SrN2O6 (100) (Pa-3)/GaN (11-20) (P6_3mc) was studied in ML-r2SCAN+rVV10 with HSE06 band edges, where its E_v(SrN2O6) - E_v(GaN) equals -2.77 eV.
BiInO3 (110) (Pna2_1)/Si (100) (Fd-3m) was studied in ML-r2SCAN+rVV10 with HSE06 band edges, where its E_v(BiInO3) - E_v(Si) equals -1.88 eV.
Gd3BiO3 (100) (C2/m)/CdS (0001)A (P6_3mc) was studied in ML-r2SCAN+rVV10 with HSE06 band edges (remark: 4f levels left out), where its E_v(Gd3BiO3) - E_v(CdS) equals 2.75 eV.
Within ML-r2SCAN+rVV10 with HSE06 band edges, Fddd Sc2Se3(001) on Cmcm TlI(001) is found to have an E_v(Sc2Se3) - E_v(TlI) of 0.57 eV.
Within ML-r2SCAN+rVV10 with HSE06 band edges, SiC (100) (F-43m)/ZnRh2O4 (100) (Fd-3m) is found to have an E_v(SiC) - E_v(ZnRh2O4) of 0.27 eV.
La4O4Se3 (110) (Amm2)/AgInS2 (110) (I-42d) was studied in ML-r2SCAN+rVV10 with HSE06 band edges, where its E_v(La4O4Se3) - E_v(AgInS2) equals 0.11 eV.
Within ML-r2SCAN+rVV10 with HSE06 band edges, GaF3 (01-12) (R-3c)/MoTe2 (0001) (P6_3/mmc) is found to have an E_v(GaF3) - E_v(MoTe2) of -6.68 eV.
CuInTe2 (001) (I-42d)/SrO2 (001) (I4/mmm) was studied in ML-r2SCAN+rVV10 with HSE06 band edges, where its E_v(CuInTe2) - E_v(SrO2) equals 1.15 eV.
RbNdS2 (0001) (R-3m)/As2Te3 (201) (C2/m) was studied in ML-r2SCAN+rVV10 with HSE06 band edges (remark: 4f levels left out), where its E_v(RbNdS2) - E_v(As2Te3) equals 0.35 eV.
Within ML-r2SCAN+rVV10 with HSE06 band edges, F-43m ZrCoBi(110) on R-3c LaAlO3(0001) is found to have an E_v(ZrCoBi) - E_v(LaAlO3) of 3.77 eV.
Within ML-r2SCAN+rVV10 with HSE06 band edges, GeTe (110) (Fm-3m)/Cu2CdSiTe4 (001) (I-42m), fit 2 is found to have an E_v(GeTe) - E_v(Cu2CdSiTe4) of 0.21 eV.
P-3m1 HfS2(0001) on Pm-3m HgBr(110) was studied in ML-r2SCAN+rVV10 with HSE06 band edges, where its E_v(HfS2) - E_v(HgBr) equals -0.66 eV.
C2/m Y2Si2O7(010) on C2/m CuNbO3(110) was studied in ML-r2SCAN+rVV10 with HSE06 band edges, where its E_v(Y2Si2O7) - E_v(CuNbO3) equals -1.67 eV.
Ag2SiS3 (10-1) (P2_1/c)/ZnO (11-20) (P6_3mc) was studied in ML-r2SCAN+rVV10 with HSE06 band edges, where its E_v(Ag2SiS3) - E_v(ZnO) equals 1.12 eV.
RbMnF3 (100) (Pm-3m)/NaInSe2 (10-14) (R-3m) was studied in ML-r2SCAN+rVV10 with HSE06 band edges, where its E_v(RbMnF3) - E_v(NaInSe2) equals -1.06 eV.
ZnTe (100) (F-43m)/GaAs (100) (F-43m), fit 2 was studied in ML-r2SCAN+rVV10 with HSE06 band edges, where its E_v(ZnTe) - E_v(GaAs) equals -0.13 eV.